Estimates, from a fitted model

For each compound: ML-estimated enthalpy of formation ΔH_f [eV/atom]; ML-estimated θ_D [K]
Ag3TbBr6 = -1.17, 122
BiGa3 = -0.01, 163
Cr2Si = -0.28, 678
B5Ru4 = -0.33, 672
Fe3Zn3La2K6F27 = -3.12, 343
Ni2SO5 = -1.45, 507
Cu3Al5 = -0.18, 442
C2/c HfNa2O3 = -2.91, 438
InF13 = -0.83, 191
V2Yb = 0.03, 210
KTe2 = -0.62, 141
Cr0.4Fe1.6Se3O9 = -1.23, 305
SeAg = -0.10, 152
KYbO2 = -3.01, 372
Ca6B10O21 = -3.03, 551
K5TlO4 = -1.33, 246